Ge$_3$Gd$_2$O$_9$ (space group P2$_1$/m, no. 11) by ML-HSE06 hybrid DFT → electronic permittivity 3.25